ML-r²SCAN predicts that Gd3O16Rb3Ta [#1] has an energy separation between the two lowest conduction bands of 0.91 eV.

ML-r²SCAN gives B6Ca7O18Zr [#148] an energy separation between the two lowest conduction bands of 0.05 eV.

ML-r2SCAN+rVV10 predicts that C9H6N6 [P-1] has an energy separation between the two lowest conduction bands of 0.12 eV.

ML-r²SCAN predicts that K3LiMg2Sn2 [#119] has an energy separation between the two lowest conduction bands of 0.28 eV.

ML-r²SCAN predicts that Ni2S4Sn [#227] has an energy separation between the two lowest conduction bands of 0.07 eV.

ML-r2SCAN+rVV10 gives RbLaSe4 [P4/nbm] an energy separation between the two lowest conduction bands of 0.21 eV.

ML-r²SCAN predicts that O7Pr2SiSr2 [#113] has an energy separation between the two lowest conduction bands of 0.34 eV.

ML-r2SCAN+rVV10 gives BrF [P21/c] an energy separation between the two lowest conduction bands of 0.02 eV.

ML-r2SCAN+rVV10 predicts that Cl6LaTl3 [#84] has an energy separation between the two lowest conduction bands of 0.04 eV.

ML-r2SCAN+rVV10 gives HIrSe2 [#160] an energy separation between the two lowest conduction bands of 1.46 eV.

ML-r2SCAN+rVV10 gives CsLaSe3Zn [#63] an energy separation between the two lowest conduction bands of 0.28 eV.

ML-r²SCAN gives CsTlSO3 [P-3m1] an energy separation between the two lowest conduction bands of 0.47 eV.

ML-r2SCAN+rVV10 predicts that CaI6LaRb [#163] has an energy separation between the two lowest conduction bands of 0.00 eV.

ML-r2SCAN+rVV10 gives Br4I3Pb3Se [#156] an energy separation between the two lowest conduction bands of 0.83 eV.

ML-r2SCAN+rVV10 gives ClH17O2Si20 [#1] an energy separation between the two lowest conduction bands of 0.11 eV.

ML-r2SCAN+rVV10 predicts that CaMg2S4Sn [#15] has an energy separation between the two lowest conduction bands of 0.35 eV.

ML-r2SCAN+rVV10 gives O6Se2Ti [#164] an energy separation between the two lowest conduction bands of 0.13 eV.

ML-r²SCAN predicts that Na2InGaS4 [I-4] has an energy separation between the two lowest conduction bands of 1.34 eV.

ML-r²SCAN gives Ca3FrO6Sb [#167] an energy separation between the two lowest conduction bands of 1.27 eV.

ML-r2SCAN+rVV10 gives Br4Rb6Se [#63] an energy separation between the two lowest conduction bands of 0.74 eV.

ML-r²SCAN gives Br5F2InK3Sn [#5] an energy separation between the two lowest conduction bands of 1.90 eV.

ML-r2SCAN+rVV10 gives Cl7FrI10K2Na14 [#122] an energy separation between the two lowest conduction bands of 0.80 eV.

ML-r²SCAN predicts that Nd2S5Th [#62] has an energy separation between the two lowest conduction bands of 0.34 eV.

ML-r²SCAN gives CsGeH2K4NO4 [#2] an energy separation between the two lowest conduction bands of 1.25 eV.